formula, symmetry, theory, CB spin splitting [meV]
La3O4At, P6_3/mmc, ML-r2SCAN+SOC, 0.0
C8H17As3O5, P2_1, ML-r2SCAN+SOC, 0.2
K2PtRh2Se6, C2/m, ML-r2SCAN+SOC, 0.0
Cs3Ta4Ti2In3O20, P2/m, ML-r2SCAN+SOC, 0.0
Mn9H11Cl3N2O3, P-1, ML-r2SCAN+SOC, 0.0
CuVO4, Imma, ML-r2SCAN+SOC, 0.0
Rb2AgBiF6, Fm-3m, ML-r2SCAN+SOC, 0.0
CaBiAgSe2S, Cmcm, ML-r2SCAN+SOC, 0.0